Co3Ir2Ga4Al in C2/m, neutral Co vacancy, Co-rich by ML-r²SCAN => energy of formation 0.19 eV
Ti4Mo3 in R-3, neutral missing Mo atom (v_Mo), Mo-rich chemical potentials by ML-r²SCAN => energy of formation 2.74 eV
In3DyO6 in R-3, neutral missing Dy atom (v_Dy), Dy-rich chemical potentials by ML-r²SCAN => energy of formation 14.01 eV
yttrium mononitride in Fm-3m, neutral missing N atom (v_N), N-rich chemical potentials by ML-r²SCAN => energy of formation 3.11 eV
VIr in Cmmm, neutral V vacancy, V-rich by ML-r²SCAN => energy of formation 2.91 eV
In2AlTe3 in C2/m, neutral missing Al atom (v_Al), Al-rich chemical potentials by ML-r2SCAN+rVV10 => energy of formation 1.95 eV
Al4Sb3As in P-43m, neutral As vacancy, As-rich by ML-r2SCAN+rVV10 => energy of formation 4.42 eV
TbOsC2 in Amm2, neutral missing C atom (v_C), C-rich chemical potentials by ML-r²SCAN => energy of formation 0.92 eV